Approximate values from a learned model:

Calculations on AlLaSrS4 (space group P2_1/m, monoclinic) with ML-DD-r2SCANH with spin-orbit coupling yield a predicted VBM–CBM gap of 3.22 eV.